P4/mbm Nb3B2(100) on Cmcm BaZnOS(110), fit 3 / ML-r2SCAN+rVV10 with HSE06 band edges (remark: this method failed a lab check) / electron barrier height 1.3 eV
a-ZrO2–W3Ta interface, with 7 interfacial O atoms per nm² / ML-r2SCAN meta-GGA (remark: a learned potential made the glass) / work of separation W_sep without relaxation 3.1 J/m^2
rhombohedral Cs3RbPb5MoC4O12F4 (space group R3m) / ML-r2SCAN meta-GGA / predicted VBM–CBM gap 2.1 eV
Be2TeSe (space group I-42d), Ni on Be's site, in the growth that favours it most / ML-r2SCAN with HSE06 band edges (remark: further charges may be stable) / defect formation enthalpy with the Fermi energy at midgap 0.8 eV
amorphous SiO2/HfO2 with an oxide layer of 75% Ac and 25% Pb / ML-r2SCAN meta-GGA (remark: a learned potential made the glass; this method failed a lab check; the HfO2 is largely crystalline) / threshold-voltage change (ΔV_TH) -0.76 V
monolayer MoS2 on W(110) / ML-r2SCAN+rVV10 with HSE06 band edges (remark: this method failed a lab check) / electron barrier height 0.8 eV
monoclinic bismuth magnesium tin oxide (BiMgSnO5) (space group P21/c) / ML-r2SCAN+U / m_h 5 m_0
ScNi on a Si(111) substrate / ML-r2SCAN with HSE06 band edges (remark: this method failed a lab check) / electron barrier height 0.2 eV